Estimates, from a fitted model

ML-estimated volume per atom [Å³ per atom]:
Ca2Al4Tl4SiO12: 15.86
As3Os: 18.11
Ta4BaO11: 13.16
B3Ba3FeO9: 13.18
H4N8ZnZr4: 10.40
Br3FeHg3P2: 25.8
NiO8Ta2Zn2 (space group C2/c, no. 15): 11.10
AgCr2H4LuO10: 11.49
AuO6Y3: 13.53
GeO6Ta2 (space group Cc, no. 9): 12.39
In3Sb9Cl2O20: 15.84
Mg23NNd6: 25.0
AgF5Pd: 14.09
Hf3YN: 19.46
CdH9C4N2O: 9.68
CuLiO4P: 10.32
Fe3Ge2O9: 11.30
Li7NbP4: 16.51
HoO7Tl2V: 14.09
Al2Ba5La2O13Zr: 16.39
GeLa3NaSe7: 25.9
Ag9Bi8FMn3O28 (space group P-1, no. 2): 13.70
Mn0.3Co1.7V2Rb12O13: 20.9
Ag2PAu (space group F-43m): 17.67